Note: every value here is a machine-learned estimate of the named method's result; none was calculated or measured. Some random noise has been added.

The value we adopt for the ML-estimated HSE06 incremental interstitial binding energy of Ni at an interstitial site held at a complex of one vacancy and one Ga on adjoining lattice sites in germanium (remark: all defects neutral) is 3.09 eV.
What does ML-estimated HSE06 give for the attachment energy (one extra neutral interstitial joining a neutral cluster, positive if bound) of a single C3V defect in Si (Fd-3m) with the F interstitial attached? 3.1 eV.
Within the ML-estimated HSE06 approximation, the trap binding energy (last interstitial only, all species neutral, positive if trapped) for the C interstitial attached to a complex of one vacancy and one Zn on adjoining lattice sites in Si takes the value about 5.6 eV.
Entry for an interstitial Co atom paired with a vacant Ge site at nearest-neighbour distance in SiGe: ML-estimated HSE06 neutral-pair binding energy = about 3.6 eV.
For a system consisting of the Mn_Ge substitutional defect in the first coordination shell of substitutional Bi on the Ge site in Ge, the ML-estimated HSE06 pair dissociation energy (energy needed to split the neutral pair into isolated neutral defects) is 1.3 eV.
ML-estimated HSE06 puts the pairwise binding energy for interstitial Zn with an interstitial vanadium atom as its nearest neighbour in SiGe, ordered as zinc blende (the real alloy is random) (remark: all defects neutral) at about 1.4 eV.
ML-estimated HSE06 pair binding energy for the C interstitial directly beside one Zr atom in place of a host Ge atom in SiGe (remark: all defects neutral): 2.4 eV.
